Surrogate-model predictions

Calculations on Fm-3m SrTe(100) on top of P212121 Ag2SiO3(001) with estimated r2SCAN+rVV10 yield a work of separation of 1.15 J/m².

With estimated r2SCAN+rVV10, we obtain for P63/mmc Nb2AlC(0001) on top of Fm-3m Au(111) a work of separation of 4.19 J/m².

With estimated r2SCAN+rVV10, we obtain for Pm-3m Pd3Sn(111) on top of R3m MoS2(0001) (remark: this method failed a lab check: work of separation) a work of separation of 0.82 J/m².

Calculations on R-3m B6O(01-12) on P4/nmm SnO(001) with estimated r2SCAN+rVV10 yield a work of separation of 2.08 J/m².

Calculations on P21/c Pd7Se2(001) on top of R-3m NaHoS2(10-14) with estimated r2SCAN+rVV10 (remark: this method failed a lab check: work of separation) yield a work of separation of 1.18 J/m².

With estimated r2SCAN+rVV10, we obtain for Fm-3m AgCl(110) on Cmcm DyCl3(010) a work of separation of 0.38 J/m².

Calculations on R-3m BaGeF6(11-20) on top of P21/c PrCuS2(001) with estimated r2SCAN+rVV10 yield a work of separation of 0.43 J/m².

With estimated r2SCAN+rVV10, we obtain for R-3m PtCoO2(0001) on top of Cmcm MgTi2O5(001) (remark: this method failed a lab check: work of separation) a work of separation of 2.69 J/m².

Calculations on P6/mmm YCu5(0001) on top of R3c Ag3AsS3(11-20) with estimated r2SCAN+rVV10 (remark: this method failed a lab check: work of separation) yield a work of separation of 2.12 J/m².

With estimated r2SCAN+rVV10, we obtain for Cmcm Nb2B3(010) on top of P6/mmm TaB2(10-12) a work of separation of 5.35 J/m².

With estimated r2SCAN+rVV10, we obtain for P63/mmc Tc(0001) on top of I41/a CaMoO4(101) (remark: this method failed a lab check: work of separation) a work of separation of 0.96 J/m².

With estimated r2SCAN+rVV10, we obtain for Pm-3m YZn(111) on top of I-4 Ni3P(101) a work of separation of 3.57 J/m².

Calculations on P42/nmc ZrO2(101) on top of F-43m TbNiSb(110) with estimated r2SCAN+rVV10 yield a work of separation of 1.41 J/m².

With estimated r2SCAN+rVV10, we obtain for Pm-3m TiTc(110) on top of Fm-3m LiI(100) (remark: this method failed a lab check: work of separation) a work of separation of 0.7 J/m².

Calculations on I4/mmm In(001) on top of Pmmm KAuO2(001) with estimated r2SCAN+rVV10 (remark: this method failed a lab check: work of separation) yield a work of separation of 0.25 J/m².

Calculations on P-3m1 La2O2S(01-11) on top of I-42m Zr3GeO8(101) with estimated r2SCAN+rVV10 yield a work of separation of 1.07 J/m².

With estimated r2SCAN+rVV10, we obtain for Pnma YCuS2(001) on P-3m1 Nd2O2S(0001) a work of separation of 0.65 J/m².

Calculations on P4/mbm V3B2(100) on top of P63/mmc InSe(0001) with estimated r2SCAN+rVV10 (remark: this method failed a lab check: work of separation) yield a work of separation of 1.86 J/m².

Calculations on I4/mmm Gd2BiO2(101) on P63/mmc Re(10-10) with estimated r2SCAN+rVV10 yield a work of separation of 2.14 J/m².

With estimated r2SCAN+rVV10, we obtain for Pm-3n V3Si(111) on R-3m PtCoO2(0001) a work of separation of 6.17 J/m².

Calculations on R-3 CrCl3(0001) on 6H SiC(0001)B with estimated r2SCAN+rVV10 yield a work of separation of 0.5 J/m².

With estimated r2SCAN+rVV10, we obtain for I-42m V3S(110) on Cmcm BaPd(010) a work of separation of 1.14 J/m².

Calculations on Pm-3m Ti3AlC(110) on top of P63/mmc Hf(10-11) with estimated r2SCAN+rVV10 yield a work of separation of 4.47 J/m².

With estimated r2SCAN+rVV10, we obtain for P6422 TaSi2(10-10) on top of P6/mmm AlB2(10-11) a work of separation of 3.04 J/m².